| formula | symmetry | system | method | remark | result |
|---|---|---|---|---|---|
| magnesium metasilicate | P-1, no. 2 | neutral V(O), O-rich | ML-DFT (r2SCAN) | - | formation enthalpy 5.92 eV |
| 1L-PdS2/CuZn(110) interface | - | - | ML-r2SCAN+rVV10 | - | unrelaxed work of adhesion 1.00 J/m2 |
| Y3ONSe2 | C2/m, no. 12 | nitrogen–oxygen anti-site defect pair, charge: 0 | ML-DFT (r2SCAN) | - | formation energy of a pair of neighbouring anti-site defects 0.18 eV |
| Sr2AuPb2 | C2/m, no. 12 | - | ML-DFT (r2SCAN) | - | estimated band gap 0.00 eV |
| Zr6Ni4RuPt5 | P4/mmm, no. 123 | - | ML-DFT (r2SCAN) | - | bulk modulus B 189 GPa |
| Zr3UAg2O11 | Cc, no. 9 | - | ML-r2SCAN+rVV10 | - | estimated band gap 0.57 eV |
| Ca3GeF2 (011) | Pnma, no. 62 | - | ML-DFT (r2SCAN) | - | surface energy γ 0.69 J/m2 |
| Cs3CoH7C11N3 | C2/m, no. 12 | - | ML-r2SCAN+rVV10 | - | effective mass of a hole (m*h) 8.7 m0 |
| LiMnFeIrGa2 | P4/mmm, no. 123 | - | ML-DFT (r2SCAN) | - | shear modulus G 59 GPa |
| Rb2ZnPdF6 | I4/mmm, no. 139 | - | ML-DFT (r2SCAN) | - | formation energy -2.44 eV atom⁻¹ |
| In0.875Al0.125As0.5625P0.4375/In0.3125Al0.6875As0.875P0.125 on InP(001) | - | - | ML-HSE06 + spin-orbit coupling | this method failed a lab check | ΔEc (In0.3125Al0.6875As0.875P0.125 relative to In0.875Al0.125As0.5625P0.4375) 0.61 eV |
| TeH4SN2F10 | P21 | - | ML-r2SCAN+rVV10 | - | me* 3.0 m0 |
| U3CoRu3Ge2 | P-62m | - | ML-DFT (r2SCAN) | - | bare plasma frequency ωpl 1.94 eV |
| Cu4GaAl7O16 | P2/m, no. 10 | - | ML-hybrid DFT (HSE06) | - | estimated band gap 3.04 eV |
| AlBaHfOx glass (Al:Ba:Hf = 51:32:17) | - | - | ML-r2SCAN with HSE06's shift | a learned potential made the glass; this method failed a lab check | estimated E_Tauc 5.45 eV |
| Mg2SbN3 | Cmc21 | (010) surface | ML-r2SCAN+rVV10 | - | surface energy γ 1.75 J/m2 |
| Sr2SiAs4 | I-42d, no. 122 | - | ML-hybrid DFT (HSE06) | - | estimated band gap 1.20 eV |
| Ru3Ge (10-12) | P63/mmc, no. 194 | - | an ML model of the study of adsorption in HSE06+D4 (starting from r2SCAN's structures) | - | F adsorption energy (HSE06+D4) -0.52 eV |
| SrZr0.25Ti0.75O3/NaSbO3 heterostructure, coherently strained to (001)-oriented AgNbO3 | - | - | an ML model of a dielectric-dependent hybrid + spin-orbit coupling | this method failed a lab check | ΔEc (NaSbO3 relative to SrZr0.25Ti0.75O3) -1.40 eV |
| BeSn(PO4)2 | C2, no. 5 | neutral V(O), O-rich | ML-r2SCAN+U | - | formation enthalpy 3.97 eV |
| CaAl2Se2S2 | Ama2, no. 40 | H(i), in the growth that favours it most | ML-r2SCAN+rVV10 with HSE06 band edges | further charges may be stable | formation energy with the Fermi level at midgap 1.69 eV |
| SrCuGa2Si | Imm2 | - | ML-DFT (r2SCAN) | - | estimated band gap 0.00 eV |
| InGaN2(010) [Pmc21] [wurtzite (10-10)] with a Nb3S4(10-10) [P63/m] overlayer | - | - | ML-r2SCAN+rVV10 | this method failed a lab check | work of separation 1.79 J/m2 |
| CsZrMn3Sn4F29 | Cmcm, no. 63 | - | ML-r2SCAN+U | - | shear modulus G 19.7 GPa |